Estimated by a model fitted to DFT

compound & space group & system & functional & migration barrier [eV] \\
\hline
zinc telluride (ZnTe) & - & Sn diffusing interstitially, charge state +4 & surrogate r²SCAN & 1.47 \\
Al2O3 & R-3c & Ru migration by the interstitial mechanism, corundum, charge 0 & ML-estimated r²SCAN & 2.16 \\
AlN & P63mc & Mn migration by the interstitial mechanism, wurtzite, charge +2 & ML-predicted r²SCAN & 2.07 \\
SiC & P63mc & As migration by the interstitial mechanism, 4H, charge 0 & ML-predicted HSE06 & 1.87 \\
rutile tin dioxide & - & Sb diffusing interstitially, charge state +1 & ML-estimated r²SCAN & 0.84 \\
C54 titanium disilicide & - & diffusion of the $\mathrm{Fe_{Ti}}$-$\mathrm{V_{Ti}}$ complex & ML-estimated r²SCAN & 4.17 \\
zinc selenide (ZnSe) & - & diffusion of the $\mathrm{Lu_{Zn}}$-$\mathrm{V_{Zn}}$ complex, charge state -1 & estimated r²SCAN & 1.64 \\
rhombohedral LAO & - & Si diffusing interstitially, charge state 0 & ML-estimated r²SCAN & 1.32 \\
bixbyite yttria & - & diffusion of the $\mathrm{W_{Y}}$-$\mathrm{V_{Y}}$ complex, charge state 0 & surrogate HSE06 & 3.32 \\
La2O3 & P-3m1 & Ag migration by the vacancy mechanism, hexagonal, on La's site, paired with a vacancy of La, charge -5 & surrogate r²SCAN & 1.41 \\
magnesium oxide (MgO) & - & Ge diffusing interstitially, charge state +4 & surrogate r²SCAN & 2.1 \\
polar orthorhombic hafnia & - & Si diffusing interstitially, charge state +2 & ML-predicted r²SCAN & 1.71 \\
ordered zinc-blende SiGe & - & vanadium diffusing interstitially, charge state -1 & surrogate r²SCAN & 1.21 \\
LiTaO3 & R3c & Co migration by the interstitial mechanism, rhombohedral, charge +3 & ML-HSE06 & 2.5 \\
tetragonal zirconium dioxide & - & Ag diffusing interstitially, charge state +2 & ML-estimated HSE06 & 1.86 \\
WC-type tantalum nitride & - & diffusion of the $\mathrm{Pd_{N}}$-$\mathrm{V_{N}}$ complex & ML-estimated r²SCAN & 4.77 \\